Surrogate-model predictions

We ran estimated HSE06 on F substituting for O paired with Re substituting for Hf in monoclinic HfO2 (remark: shallow levels aren't counted) and found that its transition level above valence band (+3/+2) is 2.35 eV. We ran ML-estimated HSE06 on C on O's site next to La on Ga's site in beta-Ga2O3 (space group C2/m) and found that its binding energy of the -1 complex is -0.48 eV. When As on the C sublattice as a nearest neighbour of Cr at an interstitial site in diamond is calculated with ML-HSE06, the binding energy (positive if they attract) (As_C(0) + Cr_i(-1) → As_C–Cr_i(-1)) is 3.19 eV. We ran estimated HSE06 on the Al_Hf-Sb_Hf pair in hafnon, HfSiO4 (remark: shallow levels aren't counted) and found that its ε(+1/0) above the valence band maximum is 0.47 eV. We ran ML-HSE06 on the nearest-neighbour pair of substitutional F on the O site and an empty O lattice site in cuprite Cu2O and found that its binding energy with pair and constituents neutral is -0.07 eV. When the 1NN complex of Mg on the Si sublattice with substitutional Ga on the N site in β-Si3N4 is calculated with estimated HSE06, the binding energy evaluated at the valence band's top is 5.86 eV. We ran ML-HSE06 on a Ni_In substitution next to an extra, interstitial K atom in bixbyite In2O3 (space group Ia-3) (remark: shallow levels aren't counted) and found that its +1/0 thermodynamic level (from VBM) is 0.84 eV. When a complex of an interstitial Cu atom and Sb at a site normally held by Si at nearest-neighbour separation in zinc-blende SiGe (an ordered alloy) is calculated with ML-HSE06 (remark: shallow levels aren't counted), the transition level above valence band (+2/0) is 0.62 eV.